Machine-learning estimates, not calculations

{"formula": "diamond cubic Si", "case": "Se_Si-Ta_Si complex", "xc": "ML-predicted HSE06", "remark": "shallow levels aren't counted", "+2/+1 ionization level above the VBM [eV]": 0.13}
{"formula": "monoclinic HfO2", "case": "nearest-neighbor pair of substitutional Sc on the Hf sublattice and Mn in place of one Hf atom", "xc": "ML-HSE06", "remark": "shallow levels aren't counted", "ε(+2/+1) above the valence band maximum [eV]": 0.23}
{"formula": "anatase (TiO2)", "case": "interstitial Cu next to interstitial F", "xc": "ML-estimated HSE06", "pair binding energy at total charge +3 [eV]": 0.07}
{"formula": "2H-WSe2", "sg": "P63/mmc", "case": "one Cl atom in an interstitial position paired with substitutional Be on the W site at nearest-neighbour distance", "xc": "ML-predicted HSE06", "equilibrium binding energy at the conduction band's bottom [eV]": 1.73}
{"formula": "hexagonal La2O3", "case": "nearest-neighbour pair of Mo occupying one La site and F substituting for O", "xc": "ML-HSE06", "complex binding energy, F_O(+1) + Mo_La(-2) → F_O–Mo_La(-1) [eV]": 0.51}
{"formula": "ZrO2", "sg": "P21/c", "case": "B migration by the interstitial mechanism, monoclinic, charge -1", "xc": "ML-predicted HSE06", "kinetic barrier to long-range diffusion [eV]": 1.83}
{"formula": "zinc-blende AlAs", "case": "interstitial Ca atom in charge state +2", "xc": "ML-estimated r2SCAN", "migration barrier [eV]": 1.53}
{"formula": "4H-SiC", "case": "nearest-neighbour configuration of interstitial H and the S_Si substitutional defect", "xc": "estimated HSE06", "remark": "shallow levels aren't counted", "(+1/0) level measured from the valence band maximum [eV]": 2.52}
{"formula": "germanium", "case": "copper replacing a germanium atom next to an iron atom at an interstitial site", "xc": "ML-estimated HSE06", "binding energy (Fermi level at the conduction band's bottom) [eV]": 0.87}
{"formula": "alpha-quartz GeO2", "sg": "P3121", "case": "first-neighbour pair formed by one C atom in place of a host O atom and a single Ag atom replacing Ge", "xc": "ML-HSE06", "binding energy of the complex formed via Ag_Ge(-2) + C_O(0) → Ag_Ge–C_O(-2) [eV]": 2.21}
{"formula": "α-SnO", "case": "N substituting for O paired with a Be_i interstitial", "xc": "surrogate HSE06", "Fermi-level-dependent binding energy at the conduction band's bottom [eV]": 0.97}
{"formula": "zircon, ZrSiO4", "case": "Ca on Si's site next to La on Si's site", "xc": "ML-estimated HSE06", "defect-pair binding energy for Ca_Si(0) + La_Si(-1) → Ca_Si–La_Si(-1) [eV]": 0.87}
{"formula": "sapphire (Al2O3)", "case": "Li at a site normally held by Al and substitutional Li on the Al site side by side", "xc": "ML-predicted HSE06", "remark": "shallow levels aren't counted", "ε(0/-1) − E_V [eV]": 1.51}
{"formula": "Si2N2O", "sg": "Cmc21", "case": "one Ag atom in place of a host Si atom with Ba at a site normally held by Si as its nearest neighbour", "xc": "surrogate HSE06", "remark": "shallow levels aren't counted", "thermodynamic +1/0 level above the valence band [eV]": 0.59}
{"formula": "zinc-blende CdTe", "case": "Cl_i-F_i complex", "xc": "estimated HSE06", "remark": "shallow levels aren't counted", "transition level above valence band (0/-2) [eV]": 0.93}
{"formula": "β-Si3N4", "case": "Si vacancy directly beside Ag occupying one Si site", "xc": "ML-predicted HSE06", "remark": "shallow levels aren't counted", "energy of the +1/0 transition above the valence band top [eV]": 0.43}
{"formula": "wurtzite ZnO", "case": "Mo(i), q = +3", "xc": "surrogate HSE06", "energy barrier for diffusion (excluding formation) [eV]": 1.3}
{"formula": "TiSi2", "sg": "Fddd", "case": "Mo on the Si site paired with a Si vacancy, C54", "xc": "ML-r2SCAN", "long-range migration barrier [eV]": 1.6}
{"formula": "HfSiO4", "sg": "I41/amd", "case": "interstitially diffusing P with charge +3, zircon-type", "xc": "estimated HSE06", "migration barrier [eV]": 1.86}
{"formula": "zinc-blende GaAs", "case": "Ge replacing a Ga atom paired with a Li_i interstitial", "xc": "ML-HSE06", "remark": "shallow levels aren't counted", "+2/0 level, VBM-referenced [eV]": 1.21}
{"formula": "α-quartz SiO2", "case": "empty Si lattice site with one Al atom in place of a host Si atom as its nearest neighbour", "xc": "ML-predicted HSE06", "remark": "shallow levels aren't counted", "transition level for -4/-5 relative to the VBM [eV]": 6.27}
{"formula": "zinc blende SiGe", "case": "defect pair of substitutional Be on the Ge site and an interstitial vanadium atom, ordered alloy phase", "xc": "ML-HSE", "E_bind for Fermi level in the middle of the gap (positive if bound) [eV]": 1.41}
{"formula": "ZnTe", "sg": "F-43m", "case": "diffusing In interstitials in charge state +1, zinc-blende", "xc": "ML-predicted r2SCAN", "rate-limiting migration barrier [eV]": 1.06}
{"formula": "GaP", "case": "Ag in interstitial configuration in charge state +2, zinc-blende", "xc": "ML-predicted r2SCAN", "energy barrier for diffusion (excluding formation) [eV]": 0.5}
{"formula": "CuAu-type InGaAs2", "case": "first-neighbour pair formed by the Be_i defect and Fe at a site normally held by Ga, an ordered alloy", "xc": "ML-estimated HSE06", "complex binding energy with E_F at the conduction band's bottom [eV]": 1.02}
{"formula": "InGaZnO4", "sg": "P2/m", "case": "single Hf atom replacing Ga as a nearest neighbour of Li substituting for Zn, an ordered alloy", "xc": "ML-HSE06", "binding energy when E_F lies at the conduction band's bottom [eV]": 0.52}
{"formula": "cubic Sc2O3", "case": "nearest-neighbour configuration of an empty O lattice site and the Sb-on-Sc substitution", "xc": "ML-estimated HSE06", "pair binding energy for a Fermi level at the conduction band's bottom [eV]": 1.88}
{"formula": "wurtzite AlN", "case": "interstitial Sb in the +5 charge state", "xc": "estimated r2SCAN", "kinetic barrier to long-range diffusion [eV]": 3.27}
{"formula": "diamond", "case": "F_i interstitial beside Sn on the C site", "xc": "estimated HSE06", "binding energy of the 0 complex [eV]": 1.04}
{"formula": "BN", "sg": "F-43m", "case": "0 state of the interstitial Cr atom, zinc-blende", "xc": "estimated r2SCAN", "migration barrier [eV]": 1.72}
{"formula": "rock-salt MgO", "case": "vacancy on the Mg site beside As at a Mg site", "xc": "ML-HSE06", "remark": "shallow levels aren't counted", "transition level above valence band (+2/+1) [eV]": 0.19}
{"formula": "rhombohedral LaAlO3", "case": "extra, interstitial iron atom beside substitutional beryllium on the lanthanum sublattice", "xc": "ML-predicted HSE06", "fixed-charge binding energy for Be_La(-2) + Fe_i(0) → Be_La–Fe_i(-2) [eV]": 1.57}